Surrogate-model predictions

Formula, Method, Work of separation [J/m²]
Ir(100)/MoP(0001), surrogate r²SCAN+rVV10, 6.63